| Crystal | Space group | Method | Estimated smallest direct band-gap energy Eg,dir [eV] |
|---|---|---|---|
| FrLiMgSc2F10 | P42nm | ML-HSE06 hybrid DFT | 8.77 |
| CaPa2V2O11 | Cm | ML-HSE06 hybrid DFT | 4.50 |
| Co2F5 | C2/m | ML-HSE06 hybrid DFT | 2.57 |
| Bi31RuO32Se16 | P4mm | ML-r2SCANh | 1.31 |